trigonal dibarium nitride(20-21) slab (P-3m1)
functional: ML-r2SCAN meta-GGA
E_surf: 0.3 J/m^2

tetragonal CdZnSi2P4 (I-4), Fe dopant on a Cd site (FeCd)
functional: an ML model of the study of a defect (r2SCAN, against HSE06's band edges)
remark: further charges may be stable
ΔEf of the defect at midgap under optimal growth conditions for its formation: 0.8 eV